Values estimated by a neural network for possibly hypothetical materials.

crystal  functional  remark  gate electrode EWF [eV]
LaIr–a-SiO2 interface  ML-DFT-r2SCAN  a learned potential made the glass; this method failed a lab check  3.1
Au3Nb–a-Al2O3 interface  ML-DFT-r2SCAN  a learned potential made the glass; this method failed a lab check  4.7
crystalline V3Pb–a-HfO2 interface, with 2 O/nm² at the interface  ML-DFT-r2SCAN  a learned potential made the glass; this method failed a lab check  3.9
NiV–a-Al2O3 interface  ML-DFT-r2SCAN  a learned potential made the glass; this method failed a lab check  4.2
HfY–a-HfSiO4 interface  ML-DFT-r2SCAN  a learned potential made the glass; this method failed a lab check  3.7
CaRu–a-HfO2 interface  ML-DFT-r2SCAN  a learned potential made the glass; this method failed a lab check  3.3
largely disordered HfRu on amorphous HfSiO4  ML-DFT-r2SCAN  a learned potential made the glass; this method failed a lab check  4.1
crystalline AlHf–a-ZrO2 interface, with 2 O/nm² at the interface  ML-DFT-r2SCAN  a learned potential made the glass; this method failed a lab check  3.6
crystalline W3TlC4–a-ZrO2 interface, with 4.5 O/nm² at the interface  ML-DFT-r2SCAN  a learned potential made the glass; this method failed a lab check  4.3
In3Ta on amorphous Al2O3 with 2 O/nm² between them  ML-DFT-r2SCAN  a learned potential made the glass; this method failed a lab check  4.4
Nb3Ta on amorphous ZrO2  ML-DFT-r2SCAN  a learned potential made the glass; this method failed a lab check  3.9
crystalline W3AgC4–a-SiO2 interface  ML-DFT-r2SCAN  a learned potential made the glass; this method failed a lab check  4.2